A machine-learned model estimated all of the following values to approximate the stated functional; they are not calculations or measurements. Some random noise has been added.

With exchange and correlation described by ML-predicted HSE06, the pairing energy (isolated neutral defects minus neutral pair, positive if bound) for the first-neighbour pair formed by the Sc interstitial and the O vacancy in hexagonal La2O3 is about 1.37 eV.
Here the segregation energy (energy change on moving the dopant from inside the semiconductor to its most stable interface site) for the O_i defect at the interface between Bi and Si(001) (remark: an idealized interface) is given by ML-predicted r2SCAN as -0.83 eV.
Modelling the Sc/Ge(001) interface with an interstitial Sc atom (remark: an idealized interface) with ML-predicted r2SCAN, one finds that the bulk-to-interface segregation energy is about -0.9 eV.
Using ML-predicted HSE06, we find that the defect-pair binding energy (all species neutral, positive for attraction) for a single Se atom replacing Si paired with substitutional Bi on the Si site at nearest-neighbour distance in SiGe is 0.2 eV.
This section concerns the vacancy-dopant cluster Sb2Se2V in silicon, whose total binding energy (energy released on assembling the neutral cluster from isolated neutral defects) in ML-predicted HSE06 is 8.6 eV.
In the ML-predicted r2SCAN description of Zn substituting for Si at the interface of Si(001) with an overlayer of Hf3Ge2 (remark: an idealized interface), the segregation energy per dopant atom is -2.1 eV.
The interfacial work of separation (both surfaces relaxed, impurity retained by the one that binds it more strongly) for an interface holding H at a dose of 6.2e14 cm^-2 between Ru(0001) and C-ended WC(0001) (tungsten carbide structure) (remark: not checked against measurements), according to ML-predicted r2SCAN, is 3.4 J/m2.
Question: For the TiN(001)-on-Hf-ended SrHfO3(101) (orthorhombic perovskite structure) interface carrying 6.0 atoms/nm² of H (remark: not checked against measurements), what is the relaxed separation work (lower of the values for leaving the impurity on the film or on the substrate) in ML-predicted r2SCAN? Answer: about 1.2 J/m2.
For reference, the ML-predicted HSE06 interstitial-to-cluster binding energy for the dopant-decorated vacancy Mg2V in Si (Fd-3m) after capturing one Hf atom in an interstitial position (remark: all defects neutral) is 2.1 eV.
Note on a complex of interstitial Au and an extra Ag atom between lattice sites at nearest-neighbour separation in SiGe, ordered as zinc blende (the real alloy is random): pair binding strength (energy by which the neutral pair lies below its separate neutral constituents) with ML-predicted HSE06 is 1.26 eV.
Our ML-predicted r2SCAN estimate of the film-substrate work of separation (including relaxation, with the impurity remaining on the surface where it is more stable) for the Sn(100)-on-V-ended 211 MAX-type V2AlC(0001) interface carrying 6.1 atoms/nm² of Mn (remark: not checked against measurements) is 3.2 J/m².
We consider a complex of Pt on the Y sublattice and the Sc interstitial at nearest-neighbour separation in Y2O3 (Ia-3), for which the ML-predicted HSE06 binding energy (energy released when two neutral defects form a neutral pair) is about 4.9 eV.
We consider one Li atom in an interstitial position located at the Ge(110)/CoSi2 boundary (remark: an idealized interface), for which the ML-predicted r2SCAN dopant segregation energy (best interface site relative to the semiconductor interior, negative if the interface is preferred) is -0.7 eV.
The work of separation (relaxed, with the impurity staying on whichever surface gives the lower energy) that ML-predicted r2SCAN+rVV10 assigns to Sn(100) on MoSi-ended A15-type Mo3Si(001) with Mg at an areal density of 2.1 nm^-2 where the two meet (remark: this method has passed no lab check, and failed one on pairs that react) is 1.7 J/m2.
In the ML-predicted HSE06 description of interstitial Pt held at a cluster of two Sn substituted next to a vacancy in germanium, the sequential binding energy (energy with which the preformed neutral cluster holds one further neutral interstitial) is 3.1 eV.
For Ta2B(101) (CuAl2 structure) covered first with an amount of O equivalent to 0.58 ML and then with W(110) (remark: not checked against measurements), the work of separation (relaxed, with the impurity staying on whichever surface gives the lower energy) at the ML-predicted r2SCAN level of theory is 1.9 J/m2.
